Estimates, from a fitted model

For each compound: ML-estimated a-axis lattice constant [angstroms]; ML-estimated thermal conductivity k [W/(m K)]; ML-estimated highest phonon frequency [cm⁻¹]; ML-estimated melting point [K]
cubic PrInRh2 intermetallic [Fm-3m, cubic], 6.189, 25, 200, 1626
cubic Ca3Bi0.11Pb0.89O (calcium bismuth lead oxide) [Pm-3m, cubic], 4.981, 1.2, 308, 1794
tetragonal H8 N2 Zn1 [I4_1cd, tetragonal], 9.24, 1.9, 3158, 331
cubic HfAl0.94Pd2.06 intermetallic [Pm-3m, cubic], 5.903, 12, 233, 1749
tetragonal SmTiFe11 intermetallic [I4/mmm, tetragonal], 9.19, 12, 350, 1527
cubic Cl8 Ge1 Rb6 [Fm-3m, cubic], 12.85, 0.57, 213, 770
tetragonal PdMgBiF (palladium magnesium bismuth fluoride) [P4/nmm, tetragonal], 4.000, 17, 330, 1043
tetragonal PbMo0.76Te0.24O4 [I4_1/a, tetragonal], 5.904, 1.4, 911, 1250
tetragonal GdCo7B3 (gadolinium cobalt boride) [I4_1/amd, tetragonal], 8.82, 13, 604, 1728